Approximate values from a learned model for possibly hypothetical materials (not simulated directly):

ML-r2SCAN, quasi-harmonic to first order predicts that orthorhombic intermetallic HfNiGa4 in #31 has a mean linear thermal expansion at 300 K by r2SCAN of 13.1 10⁻⁶/K.

ML-r2SCAN+rVV10 predicts that glassy Si0.74Ca0.26O0.663N0.718 (remark: a learned potential made the glass) has a formation energy of -2.08 eV/atom.

ML-HSE06 + SOC predicts that the In0.3125Ga0.6875As0.1875P0.8125/Ga0.5625In0.4375As heterojunction, (001) orientation, at the in-plane lattice constant of GaAs (remark: this method failed a lab check) has a hole barrier from the first layer into the second of -0.49 eV.

ML-r²SCAN predicts that Va_P[0] in monoclinic CaO6P2 in #15 (P-rich) has a formation energy of 11.19 eV.

ML-r²SCAN predicts that La4HgS3 in P63/mmc has a formation energy of -1.92 eV per atom.

ML-GW (G₀W₀@r2SCAN) predicts that monoclinic lithium vanadium tungsten oxide (LiVWO6) in #8 has a predicted band gap of 4.51 eV.

ML-r2SCAN+rVV10 predicts that Tl4GaI5 in I4 has a hole mass of 0.54 m_e.

ML-r2SCAN+rVV10 gives the (3 1 -1) surface plane of monoclinic GaNO2Si in #12 a surface energy of 1.56 J/m².

ML-r²SCAN gives monoclinic intermetallic Li4In2Sn3 in #10 a shear modulus of 18.0 GPa.

ML-r²SCAN gives Nb solute in Au at 500 K a free energy of segregation to grain boundaries of -0.21 eV.

ML-r2SCAN+rVV10 with HSE06 band edges gives Pa-3 PtP2(100) on P2/c ScTaO4(010) a valence offset (film less substrate) of 3.50 eV.

ML-r²SCAN gives trigonal intermetallic Pt2Al3 in #164 a plasma frequency of 5.51 eV.

ML-HSE06 + SOC gives the Ge0.90625Si0.09375/AlP0.4375As0.5625 heterojunction, (110) orientation, at the in-plane lattice constant of GaAs (remark: this method failed a lab check) an electron barrier from the first layer into the second of -0.11 eV.

ML-r²SCAN gives hexagonal calcium tungsten indium arsenide (Ca3WInAs5) in #186 a bulk modulus of 50.9 GPa.

ML-r2SCAN+rVV10 predicts that single-layer GeSe contacted by Ru(11-20) has a unrelaxed work of separation of 5.01 J/m².

ML-r²SCAN predicts that the (30-1) surface of NiAl2S4 in C2/m (from the bulk band edges) has an ionization energy of 5.96 eV.